These calculated values have been blurred a little, so none is exact

{"compound": "zinc-blende GaAs", "system": "Be substituting for Ga next to a Ga vacancy", "method": "approximate HSE06", "remark": "Be_Ga–v_Ga can rearrange into a lower defect", "ε(-1/-2) − E_V [eV]": 0.28}
{"compound": "Hf0.5Zr0.5O2 in hafnia's polar orthorhombic form, with Hf and Zr in alternate (001) planes", "system": "complex of a tantalum atom occupying a hafnium site and substitutional yttrium on the zirconium sublattice", "method": "approximate HSE06", "remark": "some electrons of Ta_Hf–Y_Zr(-4) may be the host's own; some electrons of Ta_Hf(-3) may be the host's own", "binding energy of the complex formed via Ta_Hf(-3) + Y_Zr(-1) → Ta_Hf–Y_Zr(-4) [eV]": -0.7}
{"compound": "4H-SiC", "space_group": "P63mc", "system": "C_i interstitial next to interstitial O", "method": "approximate HSE06", "+1/0 level, VBM-referenced [eV]": 1.7}
{"compound": "silicon", "system": "nearest-neighbour pair of substitutional Zn on the Si site and the F interstitial", "method": "approximate HSE06", "transition level above valence band (0/-1) [eV]": -0.3}
{"compound": "zinc-blende CdTe", "system": "nearest-neighbor pair of a vacant Cd site and Na substituting for Cd", "method": "approximate HSE06", "binding energy (positive if they attract) (between neutral defects) [eV]": 0.69}
{"compound": "bixbyite In2O3", "system": "nearest-neighbor pair of zirconium substituting for indium and a Si_In substitution", "method": "approximate HSE06", "charge-neutral pair binding energy [eV]": 0.74}
{"compound": "wurtzite GaN", "system": "O_N-F_i pair", "method": "approximate HSE06", "remark": "O_N–F_i(+2) can rearrange into a lower defect; F_i can rearrange into a lower defect", "binding energy for E_F pinned at the valence band's top [eV]": 0.06}
{"compound": "monoclinic ZrO2", "system": "Ge_Zr-Ta_Zr pair", "method": "approximate HSE06", "complex binding energy, Ge_Zr(-2) + Ta_Zr(+1) → Ge_Zr–Ta_Zr(-1) [eV]": 0.63}
{"compound": "β-Si3N4", "system": "complex of P on the Si site and an O atom at an interstitial site", "method": "approximate HSE06", "remark": "the host may rearrange around P_Si–O_i(-3); the host may rearrange around O_i(-2)", "binding energy of the pair in charge state -3 [eV]": -0.07}
{"compound": "cubic BN", "system": "Be_B substitutional defect immediately neighbouring the C_B substitutional defect", "method": "approximate HSE06", "binding energy associated with Be_B(-1) + C_B(-1) → Be_B–C_B(-2) [eV]": -0.62}
{"compound": "polar orthorhombic HfO2", "system": "N on O's site next to Y on Hf's site", "method": "approximate HSE06", "fixed-charge binding energy (q = -2) [eV]": -0.31}
{"compound": "wurtzite AlN", "system": "Hf_Al-Sc_Al complex", "method": "approximate HSE06", "complex binding energy for total charge -1 [eV]": 1.28}
{"compound": "diamond (C)", "system": "Ge substituting for C next to N in place of one C atom", "method": "approximate HSE06", "E(0/-1) − E_VBM [eV]": 4.11}
{"compound": "wurtzite BeO", "system": "vacancy of O next to a vacancy of O", "method": "approximate HSE06", "remark": "v_O–v_O(-4) may not be converged", "binding energy (positive if they attract) (v_O(-2) + v_O(-2) → v_O–v_O(-4)) [eV]": 0.9}
{"compound": "ZrSiO4", "space_group": "I41/amd", "system": "La on Zr's site next to a vacancy of O", "method": "approximate HSE06", "ε(+1/-1) referenced to the valence band edge [eV]": 3.9}
{"compound": "fluorite-type CoSi2", "system": "substitutional As on the Si sublattice diffusing with a Si vacancy", "method": "approximate r2SCAN", "migration barrier (in all three dimensions) [eV]": 2.03}
{"compound": "rock-salt MgO", "system": "vacancy of Mg next to a vacancy of Mg", "method": "approximate HSE06", "remark": "the host may rearrange around v_Mg–v_Mg(+1); a lower state of v_Mg–v_Mg(+1) may be missing", "binding energy for v_Mg(0) + v_Mg(+1) → v_Mg–v_Mg(+1) [eV]": 1.35}
{"compound": "zinc-blende InP", "space_group": "F-43m", "system": "Mg in place of one In atom paired with a vacant In site", "method": "approximate HSE06", "remark": "Mg_In–v_In(0) can rearrange into a lower defect; the host may rearrange around Mg_In–v_In(0); Mg_In–v_In can rearrange into a lower defect; v_In(0) can rearrange into a lower defect; the host may rearrange around v_In(0); v_In can rearrange into a lower defect", "binding energy (positive if they attract) (Mg_In(-1) + v_In(0) + h⁺ → Mg_In–v_In(0)) [eV]": 2.24}
{"compound": "rutile GeO2", "system": "Sb-on-Ge substitution immediately neighbouring a single H interstitial", "method": "approximate HSE06", "Fermi-level-dependent binding energy at the conduction band's bottom [eV]": -0.4}
{"compound": "β-Ga2O3", "space_group": "C2/m", "system": "S substituting for O immediately neighbouring a single N atom replacing O", "method": "approximate HSE06", "pair binding energy at total charge +3 [eV]": 1.28}
{"compound": "bixbyite Y2O3", "system": "Mg_int, q = +2", "method": "approximate r2SCAN", "rate-limiting migration barrier (in all three dimensions) [eV]": 0.9}